Rough figures, taken from calculations and perturbed at random.

Going by approximate HSE06 + SOC, the electron barrier from the first layer into the second for an Al₀.₂₅Ga₀.₇₅As₀.₈₁₂₅P₀.₁₈₇₅/GaAs heterostructure grown on GaAs₀.₈₁₂₅P₀.₁₈₇₅(001) should be about -0.23 eV.
Entry for a MgSTe (87.5% Te)/CdSeTe (31.25% Te) heterostructure grown on MgS₀.₁₈₇₅Te₀.₈₁₂₅(001): approximate HSE06 + SOC electron barrier from the first layer into the second = about -1.33 eV.
If you need the electron barrier from the first layer into the second for a PbZr₀.₇₅Sn₀.₂₅O₃/BiScO₃ heterostructure grown on PbZr₀.₇₅Sn₀.₂₅O₃(001) (remark: this method failed a lab check: barrier for electrons), approximate dielectric-dependent hybrid + SOC gives about 0.0 eV.
Going by approximate HSE06 + SOC, the electron barrier from the first layer into the second for an AlGaN (50% Al)/AlGaN (68.75% Al) heterostructure grown on GaN(0001) should be about 0.20 eV.
At the approximate HSE06 + SOC level, the electron barrier from the first layer into the second for an InGaAs (68.75% In)/In₀.₈₇₅Al₀.₁₂₅As₀.₆₈₇₅P₀.₃₁₂₅ heterostructure grown on InP(001) is 0.4 eV.
System: a GaAsSb (25% Sb)/AlAs heterostructure grown on GaAs(001); functional: approximate HSE06 + SOC; electron barrier from the first layer into the second: about -0.16 eV.
For the electron barrier from the first layer into the second for a GaAsP (6.25% P)/AlGaAs (93.75% Al) heterostructure grown on GaAs(001), the approximate HSE06 + SOC value is -0.07 eV.
The approximate HSE06 + SOC result for the electron barrier from the first layer into the second of a HgZnSe (12.5% Hg)/GaAsSb (31.25% Sb) heterostructure grown on GaAs(110) (remark: this method failed a lab check: barrier for electrons) is 0.27 eV.
The entry for a ZnMgTe (87.5% Zn)/AlAsSb (68.75% Sb) heterostructure grown on GaSb(110) (remark: this method failed a lab check: barrier for electrons) records the approximate HSE06 + SOC electron barrier from the first layer into the second as 0.0 eV.
Modelling a HgZnTe (50% Hg)/InAlSb (43.75% In) heterostructure grown on Hg₀.₅Zn₀.₅Te(110) (remark: this method failed a lab check: barrier for electrons) with approximate HSE06 + SOC, one finds that the electron barrier from the first layer into the second is 0.5 eV.
